Q: What does ML-r²SCAN+U and HSE06 give for VCoSbO6 in P4_2nm?
A: The electronic permittivity is 6.1.

Q: What does ML-r²SCAN+U and HSE06 give for K2MnO3 in Cmce?
A: The electronic permittivity is 3.2.

Task: estimate the ML-HSE result for CaPF7 in P2_1/m.
Answer: electronic permittivity 2.0

Task: estimate the ML-HSE result for LiInAs2O7 in C2.
Answer: electronic permittivity 3.0

Q: What does ML-HSE give for LiCoAlF6 in P312?
A: The electronic permittivity is 2.1.

Task: estimate the ML-HSE result for Nd3GaO6 in Cmc2_1.
Answer: electronic permittivity 3.8

Q: What does ML-r²SCAN give for Li2Hf6Os5Cu2Sb6 in C2?
A: The electronic permittivity is 19.

Task: estimate the ML-r²SCAN result for C4H4CuN3O3 in Pnma.
Answer: electronic permittivity by r2SCAN 3.6

Q: What does ML-r²SCAN give for NaLi2Al3As2Te2Br2 in P-4m2?
A: The electronic permittivity by r2SCAN is 5.0.

Q: What does ML-HSE give for BiCuMo2O8 in P-1?
A: The electronic permittivity is 5.6.

Q: What does ML-r²SCAN and r²SCAN+rVV10 give for In4SeS3 in Pmn2_1?
A: The electronic permittivity is 6.6.

Q: What does ML-r²SCAN and r²SCAN+rVV10 give for K2Mo3Te4 in Pm-3m?
A: The electronic permittivity is 10.

Task: estimate the ML-r²SCAN result for CsLiZnGeP4 in I-4.
Answer: electronic permittivity by r2SCAN 7.6

Task: estimate the ML-r²SCAN result for K3Mo(O2)4 in I-42m.
Answer: electronic permittivity 2.7

Task: estimate the ML-r²SCAN+U and HSE06 result for FeAmCl6 in P-1.
Answer: electronic permittivity 3.7

Q: What does ML-r²SCAN give for In2GaSb3 in I-4m2?
A: The electronic permittivity by r2SCAN is 16.

Q: What does ML-r²SCAN give for Rb2K2ZrPo4 in Pmmn?
A: The electronic permittivity is 4.4.

Q: What does ML-r²SCAN and r²SCAN+rVV10 give for Cs8Ca2Br5F7 in Pnnm?
A: The electronic permittivity is 2.5.

Q: What does ML-HSE give for Cs3CdF5 in I4/mcm?
A: The electronic permittivity is 2.2.

Q: What does ML-r²SCAN0 give for Sr3HfGe2O9 in P-3m1?
A: The electronic permittivity is 3.7.

Q: What does ML-HSE give for RbGaF4 in P-1?
A: The electronic permittivity is 2.0.

Task: estimate the ML-HSE result for LuHfTaS6 in P2_12_12_1.
Answer: electronic permittivity 7.6

Q: What does ML-PBEsol+U give for Zn3O4F2 in Pmn2_1?
A: The electronic permittivity is 3.6.

Task: estimate the ML-HSE result for MgCrPO4·H2O in Pna2_1.
Answer: electronic permittivity 3.0